the β-Al0.25In0.25Ga1.5O3/β-(Al0.75In0.25)2O3 heterojunction, strained to β-Al0.25Ga1.75O3 (001) was studied in an ML model of a dielectric-dependent hybrid with spin–orbit coupling (remark: this method failed a lab check), where its valence-band edge of the first layer above that of the second layer equals 0.3 eV. Within an ML model of a dielectric-dependent hybrid with spin–orbit coupling, KTa0.5Nb0.5O3/Sr0.5Ca0.5ZrO3 on KSbO3(001) (remark: this method failed a lab check) is found to have a valence-band edge of the first layer above that of the second layer of 0.3 eV.